# Predictions of a model fitted to DFT for real and hypothetical materials

With ML-LDA, we obtain for NiRhNb3 (space group Cmmm) a V/N of 14.9 A^3/atom. With ML-r2SCAN, we obtain for LaY₂Mo₉ (space group R3̄m) a V/N of 19.1 A^3/atom.